# Estimates from a network trained on simulations for real and hypothetical materials (not first-principles results)

HfIr₃(110) on top of MgF₂(101) / ML-r²SCAN+rVV10 (remark: this method failed a lab check) / interface separation energy: 1.0 J/m2
Nb₂C(201) on top of FeP₂(101) / ML-r²SCAN+rVV10 (remark: this method failed a lab check) / interface separation energy: 3.9 J/m2
NiSb(101̄0) on top of LaOF(001) / ML-r²SCAN+rVV10 (remark: this method failed a lab check) / interface separation energy: 0.5 J/m2
ZnGeP₂(110) on top of MgTe₂(110) / ML-r²SCAN+rVV10 (remark: this method failed a lab check) / interface separation energy: 0.7 J/m2